ML-r²SCAN+rVV10 with HSE06 band edges predicts that TiB2(10-12) (P6/mmm) on Te2SO7(010) (Pmn21) (remark: this method failed a lab check) has an electron barrier of 2.0 eV.
ML-r²SCAN+rVV10 with HSE06 band edges gives Pt(100) (Fm-3m) on RbYS2(0001) (R-3m) (remark: this method failed a lab check) an electron barrier of 2.9 eV.
ML-r²SCAN+rVV10 with HSE06 band edges predicts that AuSn(10-10) (P63/mmc) on CaF2(111) (Fm-3m) (remark: this method failed a lab check) has an electron barrier of 3.7 eV.
ML-r²SCAN+rVV10 with HSE06 band edges predicts that I4/mmm TaNi2(001) on Pbca PdSe2(001) (remark: this method failed a lab check) has an electron barrier of 0.3 eV.
ML-r²SCAN+rVV10 with HSE06 band edges predicts that LaCd(111) (Pm-3m) on Al6Ge5(10-11) (R-3c) (remark: this method failed a lab check) has an electron barrier of 0.4 eV.
ML-r²SCAN+rVV10 with HSE06 band edges gives CuAl2(101) (I4/mcm) on CaS(100) (Fm-3m) (remark: this method failed a lab check) an electron barrier of 0.8 eV.
ML-r²SCAN+rVV10 with HSE06 band edges predicts that Fm-3m DyH2(111) on P-3m1 BaMg2P2(0001) (remark: this method failed a lab check; 4f levels left out) has an electron barrier of 0.1 eV.
ML-r²SCAN+rVV10 with HSE06 band edges gives P-3m1 Ta2C(01-11) on Fm-3m CaF2(111), fit 3 (remark: this method failed a lab check) an electron barrier of 3.0 eV.
ML-r²SCAN+rVV10 with HSE06 band edges predicts that Fm-3m Ag(111) on Fm-3m CaSe(100) (remark: this method failed a lab check) has an electron barrier of 1.0 eV.
ML-r²SCAN+rVV10 with HSE06 band edges predicts that Bi(0001) (R-3m) on Rb2Se3(110) (Cmc21) (remark: this method failed a lab check) has an electron barrier of 0.6 eV.
ML-r²SCAN+rVV10 with HSE06 band edges predicts that ZrMo2(111) (Fd-3m) on MgSb2O6(101) (P42/mnm) (remark: this method failed a lab check) has an electron barrier of -0.2 eV.
ML-r²SCAN+rVV10 with HSE06 band edges gives Fd-3m TiW(110) [bcc (110)] on P-4m2 Ga2AsP(100) [zincblende (110)] (remark: this method failed a lab check) an electron barrier of 0.8 eV.
ML-r²SCAN+rVV10 with HSE06 band edges gives Cu3Au(100) (Pm-3m) on BN(110) (F-43m), fit 2 (remark: this method failed a lab check) an electron barrier of 2.7 eV.
ML-r²SCAN+rVV10 with HSE06 band edges gives SrRuO3(010) (Pnma) on Ba2PCl(10-14) (R-3m) (remark: this method failed a lab check) an electron barrier of 1.1 eV.
ML-r²SCAN+rVV10 with HSE06 band edges predicts that Fm-3m Fe3Si(111) on I4/mmm K2MgH4(001), fit 2 (remark: this method failed a lab check) has an electron barrier of 1.0 eV.
ML-r²SCAN+rVV10 with HSE06 band edges predicts that Pmmn TaNi3(010) on Cmcm Al2TiO5(011) (remark: this method failed a lab check) has an electron barrier of 0.7 eV.
ML-r²SCAN+rVV10 with HSE06 band edges predicts that Ta(110) (Im-3m) on SrTe(100) (Fm-3m) (remark: this method failed a lab check) has an electron barrier of 0.2 eV.
ML-r²SCAN+rVV10 with HSE06 band edges gives Fm-3m ScSb(100) on P63/mmc SrAgP(10-10) (remark: this method failed a lab check) an electron barrier of 1.0 eV.
ML-r²SCAN+rVV10 with HSE06 band edges gives Ti2GaN(0001) (P63/mmc) on LaAlO3(110) (Pm-3m) (remark: this method failed a lab check) an electron barrier of 0.4 eV.
ML-r²SCAN+rVV10 with HSE06 band edges predicts that WN(10-12) (P-6m2) on TiP2S6(110) (Fdd2) (remark: this method failed a lab check) has an electron barrier of 0.7 eV.
ML-r²SCAN+rVV10 with HSE06 band edges gives PtSe2(0001) (P-3m1) on B6As(01-12) (R-3m) (remark: this method failed a lab check) an electron barrier of 1.2 eV.
ML-r²SCAN+rVV10 with HSE06 band edges gives Ni2B(101) (I4/mcm) on K2Pt(111) (Fm-3m) (remark: this method failed a lab check) an electron barrier of 0.2 eV.
ML-r²SCAN+rVV10 with HSE06 band edges gives Fm-3m TaC(100) on P63mc AlN(10-10) (remark: this method failed a lab check) an electron barrier of 2.8 eV.
ML-r²SCAN+rVV10 with HSE06 band edges gives R3m NiS(10-11) on Fm-3m PbTe(100) (remark: this method failed a lab check) an electron barrier of 0.0 eV.
ML-r²SCAN+rVV10 with HSE06 band edges gives PrH2(111) (Fm-3m) on Sr2ZnN2(001) (I4/mmm) (remark: this method failed a lab check; 4f levels left out) an electron barrier of 0.5 eV.
ML-r²SCAN+rVV10 with HSE06 band edges gives CoGa3(001) (P42/mnm) on InGaO3(0001) (P63/mmc) (remark: this method failed a lab check) an electron barrier of -0.1 eV.
ML-r²SCAN+rVV10 with HSE06 band edges predicts that PtCoO2(01-12) (R-3m) on MgF2(100) (P42/mnm) (remark: this method failed a lab check) has an electron barrier of 3.6 eV.
ML-r²SCAN+rVV10 with HSE06 band edges predicts that P63/mmc ZrNi3(10-10) on P-3m1 La2O3(01-11) (remark: this method failed a lab check) has an electron barrier of 1.7 eV.
ML-r²SCAN+rVV10 with HSE06 band edges predicts that TaSi2(10-10) (P6422) on CdF2(110) (Fm-3m), fit 2 (remark: this method failed a lab check) has an electron barrier of 0.1 eV.
ML-r²SCAN+rVV10 with HSE06 band edges gives PtSi(101) (Pnma) on Ca3Ti2O7(100) (Cmc21) (remark: this method failed a lab check) an electron barrier of 0.6 eV.
ML-r²SCAN+rVV10 with HSE06 band edges predicts that Al(111) (Fm-3m) on BaSiN2(010) (Cmce) (remark: this method failed a lab check) has an electron barrier of 3.7 eV.
ML-r²SCAN+rVV10 with HSE06 band edges predicts that P4/mmm TiAl(110) on P42/mnm SnO2(110), fit 4 (remark: this method failed a lab check) has an electron barrier of -0.5 eV.